Machine-learning estimates, not calculations

Cu₂ZnGeTe₄(001) (I4̄)/NaErS₂(101̄4) (R3̄m) was studied in surrogate r2SCAN+rVV10, where its work per unit area to separate the interface into two free surfaces equals 0.5 J/m².
Within surrogate r2SCAN+rVV10, Cu₃Au(110) (Pm3̄m)/Pd₂B(101) (Pnnm) is found to have a work per unit area to separate the interface into two free surfaces of 2.8 J/m².
Within surrogate r2SCAN+rVV10, PtCoO₂(0001) (R3̄m)/CdSnAs₂(110) (I4̄2d) (remark: this method failed a lab check: work of separation) is found to have a work per unit area to separate the interface into two free surfaces of 3.6 J/m².
Within surrogate r2SCAN+rVV10, NdSb(100) (Fm3̄m)/Mo₂N(001) (I4₁/amd) is found to have a work per unit area to separate the interface into two free surfaces of 1.8 J/m².
Within surrogate r2SCAN+rVV10, CuAu(101) (P4/mmm)/CrB(010) (Cmcm) is found to have a work per unit area to separate the interface into two free surfaces of 3.3 J/m².
Within surrogate r2SCAN+rVV10, I41/amd Mo2N(001) on Fm-3m Co(100) is found to have a work per unit area to separate the interface into two free surfaces of 3.7 J/m².
Rh₂P(111) (Fm3̄m)/NiSi₂(111) (Fm3̄m) was studied in surrogate r2SCAN+rVV10, where its work per unit area to separate the interface into two free surfaces equals 3.3 J/m².
Within surrogate r2SCAN+rVV10, Na(110) (Im3̄m)/LaNbO₄(110) (C2/c) (remark: this method failed a lab check: work of separation) is found to have a work per unit area to separate the interface into two free surfaces of 0.7 J/m².